The following values are all machine-learning estimates of the named functional's results, rather than calculations or measurements. Some random noise has been added.

For the Co interstitial immediately neighbouring interstitial Na in zinc-blende InP, the pair stabilization energy (energy saved by combining two neutral defects into a neutral complex) expected from ML-predicted HSE06 is 1.00 eV.
Question: For a complex of an empty W lattice site and Re substituting for W at nearest-neighbour separation in monolayer WS2, what is the pair dissociation energy (energy needed to split the neutral pair into isolated neutral defects) in ML-predicted HSE06? Answer: 0.2 eV.
We report the ML-predicted HSE06 pair binding strength (energy by which the neutral pair lies below its separate neutral constituents) for one H atom in an interstitial position as a nearest neighbour of O on the N sublattice in GaN as 1.7 eV.
The ML-predicted HSE06 functional places the neutral-pair binding energy for an extra Co atom on the monolayer in the first coordination shell of one Nb atom adsorbed on the sheet in monolayer WS2 at about 1.94 eV.
Entry for the Zr_Sn substitutional defect and Si occupying one Sn site on neighbouring sites in SnO (P4/nmm): ML-predicted HSE06 defect-pair binding energy (all species neutral, positive for attraction) = about 0.35 eV.
For the Mn interstitial taken up by a vacancy on the Ti sublattice in rutile TiO2, the ML-predicted HSE06 complex binding energy (sum of the two neutral formation energies minus that of the neutral pair) is 7.2 eV.
For the Sc-on-In substitution immediately neighbouring Sc substituting for In in zinc-blende InP, ML-predicted HSE06 gives the neutral-pair binding energy as 0.54 eV.
Here the neutral-pair binding energy for the H-on-O substitution immediately neighbouring interstitial vanadium in rutile GeO2 is given by ML-predicted HSE06 as 2.22 eV.
ML-predicted HSE06 puts the pairing energy (isolated neutral defects minus neutral pair, positive if bound) for a pair of adjacent defects in TiO2 (I41/amd) comprising the Cr interstitial and Re at a site normally held by Ti at 3.2 eV.
